- V3Cu4As2 [P-62m]: ML-DFT (r2SCAN) electrical resistivity at 300 K 108 μΩ cm
- Ta2NbS6 [Cmcm]: ML-DFT (r2SCAN) electrical resistivity at 300 K 143 μΩ cm
- YbAl2Si2 [P-3m1]: ML-PBEsol+SOC electrical resistivity at 300 K 19 μΩ cm
- YCu4Sb [F-43m]: ML-PBEsol+SOC electrical resistivity at 300 K 40 μΩ cm
- La3Ta2N6 [I4/mmm]: ML-DFT (r2SCAN) electrical resistivity at 300 K 56 μΩ cm
- Y3Mg4TaB16 [C2/m]: ML-DFT (r2SCAN) electrical resistivity at 300 K 15 μΩ cm
- MnFeGe2 [P4/mmm]: ML-DFT (r2SCAN) electrical resistivity at 300 K 25 μΩ cm
- Sr3Ga2Ge2 [Immm]: ML-DFT (r2SCAN) electrical resistivity at 300 K 67 μΩ cm
- HfB2 [I41/amd]: ML-DFT (r2SCAN) electrical resistivity at 300 K 6 μΩ cm
- YP (yttrium monophosphide) [Fm-3m]: ML-DFT-PBEsol electrical resistivity at 300 K 25 μΩ cm
- Hf2CuGa [R3m]: ML-DFT-PBEsol electrical resistivity at 300 K 53 μΩ cm
- Ga3Al10O17 [Cmcm]: ML-DFT (r2SCAN) electrical resistivity at 300 K 56 μΩ cm
- Rh5Pt7 [C2/m]: ML-DFT (r2SCAN) electrical resistivity at 300 K 13 μΩ cm
- MgZrPt6Rh6 [P6/mmm]: ML-DFT (r2SCAN) electrical resistivity at 300 K 27 μΩ cm
- Ni4IrPtAu2 [Cmmm]: ML-DFT (r2SCAN) electrical resistivity at 300 K 12 μΩ cm
- BaRh2B2 [Fdd2]: ML-PBEsol+SOC electrical resistivity at 300 K 55 μΩ cm
- CaZr5Co2Rh2 [Amm2]: ML-DFT (r2SCAN) electrical resistivity at 300 K 81 μΩ cm
- ThCu2Si2 [I4/mmm]: ML-DFT (r2SCAN) electrical resistivity at 300 K 22 μΩ cm
- LiMgTi2NbC2O3 [R3m]: ML-DFT-PBEsol electrical resistivity at 300 K 45 μΩ cm
- CaAgZnGe2 [I-4m2]: ML-DFT (r2SCAN) electrical resistivity at 300 K 15 μΩ cm
- Sc5CrN5 [C2/m]: ML-DFT (r2SCAN) electrical resistivity at 300 K 51 μΩ cm
- Mg7Al4B12Se [R-3m]: ML-DFT (r2SCAN) electrical resistivity at 300 K 13 μΩ cm
- NdFeC2 [Amm2]: ML-DFT (r2SCAN) electrical resistivity at 300 K 92 μΩ cm
- ZrW7 [P4/mmm]: ML-DFT (r2SCAN) electrical resistivity at 300 K 6 μΩ cm